Estimated by a model fitted to DFT

Diffusion of the $\mathrm{Nb_{C}}$-$\mathrm{V_{C}}$ complex in SiC (carborundum) (F-43m) (3C, 1- charge state) was studied in surrogate r²SCAN, where its migration barrier equals 5.53 eV.
Within ML-predicted r²SCAN, interstitial molybdenum ($\mathrm{Mo_{i}}$) diffusion in AlAs (aluminium arsenide) (F-43m) (zinc-blende, neutral charge state) is found to have a migration barrier of 1.69 eV.